Machine-learning estimates for possibly hypothetical materials (not first-principles results).

PtSn$_{4}$/In$_{2}$AsP (001) interface
functional: ML-r²SCAN
γ$_{int}$: 0.61 J/m^2